Estimates, from a fitted model

compound | ML-estimated elastic constant C33 [GPa]
Mg0.035Zr0.035Al0.8928In0.0372N: 332